Surrogate-model predictions for known or invented materials.

Ca3YAu4 in Im-3m was studied in ML-r²SCAN, where its bulk modulus equals 65 GPa.
Within ML-r²SCAN, In₅N₂Au in Cmmm, orthorhombic is found to have a phonon-limited resistivity at 300 K of 36 μΩ cm.
Within ML-r²SCAN, Si₁₁B₃₆N₂₁H₃₂ glass (mass density 1.727 g cm⁻³) (remark: a learned potential made the glass) is found to have a static dielectric constant of 6.0.
Within ML-r²SCAN, a dilute Si impurity in V in Im-3m, cubic is found to have a heat of solution from its element of -1.6 eV.
C₁₃H₁₁Br₂NO₃S₂ in P-1, triclinic was studied in ML-DD-RSH-CAM, where its estimated band gap equals 5.0 eV.
Within ML-r²SCAN, W₅₄Cu₄₆ glass (remark: a learned potential made the glass) is found to have a density of 15.1 g/cm³.
The Mg_O defect in MgZnGe₂O₆ in C2/c, monoclinic was studied in ML-DD-RSH-CAM (remark: further charges may be stable), where its transition level above valence band (0/-1) equals 5.5 eV.
LaTl₂Sn₄BO₈ in I-4, tetragonal was studied in an ML model of an optimally tuned hybrid with spin-orbit coupling, where its estimated band gap equals 2.1 eV.
Within ML-r2SCAN with HSE06 band edges, interstitial H in Ba(PF6)F in P-1 (in the growth that favours it most) (remark: further charges may be stable) is found to have a formation energy with Fermi level in mid gap of 1.4 eV.
Within ML-HSE06 + spin-orbit coupling, the junction between Ga₀.₆₂₅In₀.₃₇₅As and Al₀.₇₅In₀.₂₅As on a (110) GaAs substrate (remark: this method failed a lab check) is found to have a hole barrier from the first layer into the second of 0.5 eV.
Within ML-r2SCAN with HSE06 band edges, Ti2N on AlGaAs2(110) (remark: this method failed a lab check) is found to have an electron barrier of 0.8 eV.
CdOsBr6 in C2/m was studied in ML-r2SCAN+rVV10, where its estimated band gap equals 0.5 eV.
The F_O defect in ScBO₃ in R-3c, rhombohedral was studied in ML-r2SCAN with HSE06 band edges (remark: further charges may be stable), where its transition level above valence band (+1/0) equals 5.5 eV.
The (4 0 -3) face of Y₃Mg₄S₈ in C2/m, monoclinic was studied in ML-r²SCAN, where its adsorption energy of F by r2SCAN equals -2.3 eV.
BiScSe2 in C2/c was studied in ML-r2SCAN+rVV10, where its plasma frequency equals 4.0 eV.
Within ML-r2SCAN+rVV10 with HSE06 band edges, Pmn21 Ag3AsS4(110) on I4mm Pb2ZrTiO6(100) [perovskite (110)] is found to have a valence offset (film less substrate) of 0.7 eV.
Pa2S in Pnnm was studied in ML-r2SCAN, quasi-harmonic to first order, where its mean linear thermal expansion at 300 K by r2SCAN equals 8 10⁻⁶/K.
an YCo₃/AlN(000-1) stack was studied in ML-r2SCAN with HSE06 band edges (remark: this method failed a lab check), where its electron barrier equals 2.3 eV.
the Ge₄As₂Te₇(0001)/CuGaS₂(110) heterointerface was studied in ML-r2SCAN+rVV10 with HSE06 band edges, where its valence offset (film less substrate) equals 0.8 eV.
a TiGe₂/AlN(0001) stack was studied in ML-r²SCAN, where its interface energy equals 1.9 J/m².
a Ni/Si(110) stack, with segregated Zr was studied in ML-r²SCAN, where its interface energy equals -1.3 J/m².
Cs2RbPuF6 in Fm-3m was studied in ML-r2SCAN+U, where its hole mass equals 45 m_e.
Within ML-r²SCAN, Y₃CuAl₅ in P-62m, hexagonal is found to have a formation energy of -0.5 eV per atom.
Within ML-r2SCAN+rVV10, 1L GaS contacted by Y(10-10) is found to have a unrelaxed work of separation of 6.2 J/m².
CsCuZnTe₂ in I-4m2, tetragonal was studied in ML-r2SCAN+rVV10, where its hole mass equals 0.7 m_e.
Within ML-HSE06, MnFeCl₄ in C2/m, monoclinic is found to have an estimated band gap of 3.6 eV.
Within ML-r²SCAN, a dilute Bi impurity in Cu in Fm-3m, cubic is found to have a heat of solution from its element of 1.9 eV.
the PbI₂(0001) [4H polytype]/Zn₂SnO₄(010) [spinel (110)] interface was studied in ML-r2SCAN+rVV10 (remark: this method failed a lab check), where its work of separation equals 0.4 J/m².
Mg2HgCdS4 in I-4 (at 300 K) was studied in ML-r2SCAN+rVV10, where its isotopically pure lattice thermal conductivity equals 2.5 W/(m K).
Within ML-r2SCAN+rVV10, the (11-20) face of ZnGeO₃ in R-3c, rhombohedral is found to have an ionization energy of 7.5 eV.
Within ML-r2SCAN with HSE06 band edges, Nb5Si3 on Ge(110) (remark: this method failed a lab check) is found to have an electron barrier of 0.5 eV.
Within ML-HSE06, the (010) surface of MnGeN2 in Pna21 (from the bulk band edges) is found to have an ionization energy of 5.7 eV.